Estimated by a model fitted to DFT

compound; theory; remark; work of separation W_sep [J m⁻²]
orthorhombic Zr2Se(110) with a Pu2C3-type Y2C3(110) overlayer; surrogate r²SCAN+rVV10; -; 2.95
Pm-3m ErMg(110) on Fm-3m ErAs(100); surrogate r²SCAN+rVV10; -; 1.79
Pm-3m ScRh3(100) on P4/nmm SnO(001); surrogate r²SCAN+rVV10; this method failed a lab check: work of separation; 2.43
orthorhombic BaBr2(001) with an α-Al(111) overlayer; surrogate r²SCAN+rVV10; this method failed a lab check: work of separation; 0.35
C49 HfGe2(010) with a fcc Cu(111) overlayer; surrogate r²SCAN+rVV10; -; 2.91
orthorhombic SrCaSi(101) with an orthorhombic CoB(001) overlayer; surrogate r²SCAN+rVV10; this method failed a lab check: work of separation; 2.65
P4/mmm FeNi(001) on Pnma ThS2(001); surrogate r²SCAN+rVV10; this method failed a lab check: work of separation; 1.99
Pm-3m BaMoO3(100) on P21/m ZrTe3(001); surrogate r²SCAN+rVV10; -; 1.16
TaN(10-10) [P-6m2] with an orthorhombic Y3Ge5(010) overlayer; surrogate r²SCAN+rVV10; -; 1.53
Fm-3m Co2FeAl(100) on Pnnm PtGe2(101); surrogate r²SCAN+rVV10; -; 3.49
P63/mmc Ti(10-11) on I41md TaAs(101); surrogate r²SCAN+rVV10; -; 4.32
orthorhombic KAs(001) with a cubic Mo3Si(110) overlayer; surrogate r²SCAN+rVV10; this method failed a lab check: work of separation; 0.83
B1 CdO(100) with a tetragonal SnO2(100) overlayer; surrogate r²SCAN+rVV10; -; 0.67
cubic TlBr(100) with a face-centered cubic Rh(100) overlayer; surrogate r²SCAN+rVV10; this method failed a lab check: work of separation; 1.05
orthorhombic Bi2GeO5(110) with a cubic SrTl(100) overlayer; surrogate r²SCAN+rVV10; this method failed a lab check: work of separation; 2.1
FeSi-type PdGa(110) with a tetragonal Nb5Se4(110) overlayer; surrogate r²SCAN+rVV10; -; 1.34
cubic CaO(100) with a cubic Nb3Pt(100) overlayer; surrogate r²SCAN+rVV10; this method failed a lab check: work of separation; 1.62
MAX-phase Zr2InN(0001) with a tetragonal Zr3Te(101) overlayer; surrogate r²SCAN+rVV10; -; 2.92
orthorhombic CrSBr(001) with an orthorhombic RuB2(100) overlayer; surrogate r²SCAN+rVV10; this method failed a lab check: work of separation; 0.44
cubic ThN(100) with a hexagonal LaZn5(10-10) overlayer; surrogate r²SCAN+rVV10; -; 1.88
Fm-3m TiC(100) on P4/nmm PbClF(001); surrogate r²SCAN+rVV10; this method failed a lab check: work of separation; 0.35
cubic LuS(100) with an orthorhombic perovskite SrRuO3(010) overlayer; surrogate r²SCAN+rVV10; -; 4.34
Pm-3m Cu3Au(110) on P2/c ScTaO4(110); surrogate r²SCAN+rVV10; this method failed a lab check: work of separation; 1.14
tetragonal Bi2O2Se(112) with an orthorhombic Pt2Ge3(001) overlayer; surrogate r²SCAN+rVV10; this method failed a lab check: work of separation; 1.18
Bi(0001) on Ta2B(101) (CuAl2 structure); surrogate r²SCAN+rVV10; this method has passed no lab check, and failed one on pairs that react; 2.01
tetragonal CdGeAs2(100) with a rhombohedral SrCN2(01-12) overlayer; surrogate r²SCAN+rVV10; -; 0.59
TiO2(110) [P42/mnm] with a face-centered cubic Ag(100) overlayer; surrogate r²SCAN+rVV10; this method failed a lab check: work of separation; 0.82
P6/mmm YB2(11-20) on Fm-3m Al(111); surrogate r²SCAN+rVV10; -; 2.31
P-62m TaN(10-11) on P63/mmc MoSe2(0001); surrogate r²SCAN+rVV10; this method failed a lab check: work of separation; 0.6
marcasite-type OsSb2(110) with an orthorhombic InI(001) overlayer; surrogate r²SCAN+rVV10; -; 0.81
orthorhombic CsCuO(010) with a face-centered cubic Pt(100) overlayer; surrogate r²SCAN+rVV10; this method failed a lab check: work of separation; 0.86
B2 TlCl(110) with a B2 YbIn(111) overlayer; surrogate r²SCAN+rVV10; this method failed a lab check: work of separation; 0.88